Machine-learning estimates, not calculations

crystal; symmetry; case; method; result
antiferrodistortive strontium titanate; -; defect pair of P incorporated on the Sr sublattice and an O vacancy (P_Sr–V_O); ML-predicted HSE06; binding energy (positive if they attract) (P_Sr(+1) + v_O(+2) → P_Sr–v_O(+3)) 0.32 eV
baddeleyite (zirconia); -; defect pair of Ba incorporated on the Zr sublattice and S incorporated on the O sublattice (Ba_Zr–S_O); ML-predicted HSE06; binding energy (positive if they attract) (between neutral defects) 2.5 eV
bixbyite indium oxide; -; defect pair of Cl incorporated on the O sublattice and an O vacancy (Cl_O–V_O); ML-HSE06; binding energy (positive if they attract) (Cl_O(+1) + v_O(+2) → Cl_O–v_O(+3)) -0.49 eV
polar orthorhombic hafnium oxide; Pca2₁; defect pair of Al incorporated on the Hf sublattice and a K interstitial (Al_Hf–Kᵢ); estimated HSE06; binding energy (positive if they attract) (Al_Hf(-1) + K_i(+1) → Al_Hf–K_i(0)) 0.94 eV
C; Fd-3m; Sn on C's site next to interstitial Co; ML-estimated HSE06; binding energy (positive if they attract) (Sn_C(0) + Co_i(-1) → Sn_C–Co_i(-1)) 1.23 eV
beta-gallium oxide; -; defect pair of Lu incorporated on the Ga sublattice and Zn incorporated on the Ga sublattice (Lu_Ga–Zn_Ga); surrogate HSE06; binding energy (positive if they attract) (Lu_Ga(0) + Zn_Ga(+1) → Lu_Ga–Zn_Ga(+1)) 0.08 eV
zinc-blende gallium arsenide; F4̄3m; defect pair of W incorporated on the Ga sublattice and a Cu interstitial (W_Ga–Cuᵢ); ML-HSE06; binding energy (positive if they attract) (between neutral defects) 0.91 eV
beta-silicon nitride; -; defect pair of P incorporated on the N sublattice and a Si vacancy (P_N–V_Si); ML-HSE06; binding energy (positive if they attract) (P_N(+1) + v_Si(0) → P_N–v_Si(+1)) 6.86 eV
2H-tungsten disulfide; P6₃/mmc; defect pair of As incorporated on the S sublattice and Re incorporated on the W sublattice (As_S–Re_W); ML-HSE06; binding energy (positive if they attract) (As_S(-1) + Re_W(+1) → As_S–Re_W(0)) 0.67 eV
HfZrO4; Pc; Ge on Hf's site next to interstitial Fe, an ordered alloy; ML-estimated HSE06; binding energy (positive if they attract) (Ge_Hf(0) + Fe_i(+1) → Ge_Hf–Fe_i(+1)) 0.59 eV
wurtzite AlN; P63mc; In on Al's site next to Zn on Al's site; surrogate HSE06; binding energy (positive if they attract) (In_Al(0) + Zn_Al(+1) → In_Al–Zn_Al(+1)) 0.01 eV
4H-silicon carbide; -; defect pair of Ga incorporated on the Si sublattice and S incorporated on the Si sublattice (Ga_Si–S_Si); surrogate HSE06; binding energy (positive if they attract) (Ga_Si(-1) + S_Si(0) → Ga_Si–S_Si(-1)) 0.21 eV
rock-salt magnesium oxide; -; defect pair of Ca incorporated on the Mg sublattice and P incorporated on the Mg sublattice (Ca_Mg–P_Mg); ML-HSE06; binding energy (positive if they attract) (between neutral defects) 0.34 eV
zinc-blende CdTe; F-43m; P on Te's site next to W on Cd's site; ML-estimated HSE06; binding energy (positive if they attract) (P_Te(-1) + W_Cd(+2) → P_Te–W_Cd(+1)) 0.9 eV
zircon-type hafnium silicate; -; defect pair of Mg incorporated on the Hf sublattice and Mn incorporated on the Hf sublattice (Mg_Hf–Mn_Hf); ML-predicted HSE06; binding energy (positive if they attract) (Mg_Hf(-2) + Mn_Hf(+1) → Mg_Hf–Mn_Hf(-1)) 0.88 eV
diamond cubic Si; Fd-3m; Ag on Si's site next to O on Si's site; ML-estimated HSE06; binding energy (positive if they attract) (Ag_Si(0) + O_Si(0) → Ag_Si–O_Si(0)) 2.5 eV